crystal	symmetry	system	method	remark	result
(10-14) ScNbN2 surface	R-3m	-	ML-r2SCAN	-	surface energy σ 1.39 J m-2
Lu2MgTiO6	P2/c	-	ML-r2SCAN	-	high-frequency dielectric constant ε_∞ 4.40
Sr2In7	P-3m1	neutral vacant strontium site, μ_Sr at the Sr-rich limit	ML-r2SCAN	-	energy of formation 2.07 eV
Sc12H10Dy2O16	Ccce	-	ML-r2SCAN+rVV10	-	formation energy from the elements -2.83 eV per atom
GeTaO4	I23	-	ML-HSE06	-	predicted band-gap energy 4.28 eV
NbSe3Br	C2/c	-	ML-HSE06	-	predicted band-gap energy 1.40 eV
Na2Zr(IO3)6	R-3	300 K	ML-r2SCAN	-	monoisotopic lattice thermal conductivity 1.19 W m-1 K-1
junction between InxAl1−xAs (x = 0.9375) and AlAs1−xSbx (x = 0.25), pseudomorphic on In0.5Al0.5P(001)	-	-	ML-HSE06 + SOC	this method failed a lab check	band offset VBM(first layer) − VBM(second layer) 0.36 eV
VRuCo6Ir	Fmm2	-	ML-r2SCAN	-	rigidity modulus 103 GPa
AgHg2AlTe4	I-42m	La on Hg's site	ML-DD-RSH-CAM	further charges may be stable	(0/1+) CTL above the VBM 1.16 eV
SrTa4O11(11-20) contacted by Na(100)	-	-	ML-r2SCAN+rVV10 with HSE06 band edges	this method failed a lab check	electron barrier height 0.59 eV
two-layer TaS3	-	-	ML-r2SCAN+rVV10	this method failed a lab check	work of separation 0.345 J m-2